According to ML-r²SCAN+U, 1:2 ordered perovskite barium zinc tantalum oxide has a frequency of the highest longitudinal optical (LO) mode at the Γ point of 796 cm-1.